Rough figures, taken from calculations and perturbed at random

approximate HSE06 predicts that nitrogen on the oxygen site next to a hydrogen atom at an interstitial site in rutile SnO2 (remark: N_O–H_i(+5) may not be converged; the host may rearrange around N_O–H_i(+5); N_O(+4) may not be converged; the host may rearrange around N_O(+4)) has a complex binding energy, N_O(+4) + H_i(+1) → N_O–H_i(+5) of -1.42 eV. approximate HSE06 predicts that the nearest-neighbour pair of an interstitial N atom and the N_i defect in monoclinic HfO2 in P21/c (remark: N_i can rearrange into a lower defect) has a binding energy (attraction positive) for N_i(+2) + N_i(+2) → N_i–N_i(+4) of -0.25 eV. approximate HSE06 gives the C_O-C_O pair in HfZrO4 in Pc (an ordered alloy) (remark: a level of C_O–C_O may be missing) a stabilization energy of the pair in C_O(0) + C_O(+2) → C_O–C_O(+2) of 5.79 eV. approximate HSE06 gives Ca on Zr's site next to Cl on O's site in monoclinic ZrO2 (remark: the host may rearrange around Ca_Zr–Cl_O(+1); the host may rearrange around Ca_Zr(0)) a binding energy (positive if they attract) (Ca_Zr(0) + Cl_O(+1) → Ca_Zr–Cl_O(+1)) of 0.59 eV. approximate HSE06 predicts that N on O's site next to Si on La's site in A-La2O3 has a fixed-charge binding energy (q = -2) of 0.59 eV. approximate HSE06 predicts that the C_N-V_N complex in sinoite (Si2N2O) (remark: C_N–v_N(0) can rearrange into a lower defect; C_N–v_N can rearrange into a lower defect; v_N can rearrange into a lower defect) has a pair binding energy at total charge 0 of 0.96 eV. approximate HSE06 gives C on the B sublattice adjacent to the O_N substitutional defect in BN in F-43m a binding energy with pair and constituents neutral of 3 eV. approximate HSE06 predicts that a single Li interstitial next to the Au_Si substitutional defect in silicon has an association energy for Au_Si(0) + Li_i(+1) → Au_Si–Li_i(+1) of 0.45 eV. approximate HSE06 gives Mg on In's site next to N on O's site in bixbyite In2O3 in Ia-3 a binding energy when E_F lies at the conduction band's bottom of -1.42 eV. approximate HSE06 predicts that a gallium atom occupying a tin site paired with yttrium replacing a tin atom in alpha-SnO in P4/nmm has a reaction energy gain for Ga_Sn(+1) + Y_Sn(+1) → Ga_Sn–Y_Sn(+2) of 0.85 eV. approximate HSE06 gives the 1NN complex of La at a site normally held by Ca with a vacancy left by a missing Ca atom in CaF2 in Fm-3m a charge-conserving binding energy for La_Ca(+1) + v_Ca(-1) → La_Ca–v_Ca(0) of 0.48 eV. approximate HSE06 gives the Si vacancy paired with an extra, interstitial H atom in hafnon, HfSiO4 (remark: v_Si(-4) may not be converged; v_Si can rearrange into a lower defect) a complex binding energy with E_F at the conduction band's bottom of -1.07 eV. approximate HSE06 predicts that a vacancy left by a missing Sc atom as a nearest neighbour of substitutional Mg on the Sc site in bixbyite Sc2O3 (remark: Mg_Sc–v_Sc(-4) may not be converged) has a defect-pair binding energy for Mg_Sc(-1) + v_Sc(-3) → Mg_Sc–v_Sc(-4) of -0.76 eV. approximate HSE06 predicts that the nearest-neighbour configuration of the As_Ge substitutional defect and a vacancy left by a missing O atom in rutile GeO2 in P42/mnm has a stabilization energy of the pair in As_Ge(+1) + v_O(0) → As_Ge–v_O(+1) of 1.27 eV. approximate HSE06 predicts that a complex of substitutional carbon on the oxygen sublattice and a Ge_Al substitution in corundum (Al2O3) has a binding energy (positive if they attract) (C_O(0) + Ge_Al(+1) → C_O–Ge_Al(+1)) of 0.79 eV. approximate HSE06 predicts that Sc on the Ce site paired with a vacancy on the O site in ceria (CeO2) has a binding energy (positive if they attract) (Fermi level at mid-gap) of 0.62 eV.